Machine-learning estimates, not calculations

Task: estimate the surrogate r2SCAN result for S(i) carrying total charge 0 in ZnTe (space group F-43m) (zinc-blende).
Answer: hopping barrier for long-range diffusion 0.6 eV

Q: What does surrogate r2SCAN give for Lu(Ge) diffusing via V(Ge) [-5] in GeO2 (rutile)?
A: The migration barrier is 2.71 eV.